Q: What does ML-HSE06 give for a (001)-oriented surface of C13H17NO4S (P2_1) (from the bulk band edges)?
A: The ionization potential is 6.25 eV.

Q: What does ML-r²SCAN+rVV10 give for bilayer GeNbI4 (remark: this method failed a lab check)?
A: The work of separation W_sep is 0.227 J/m².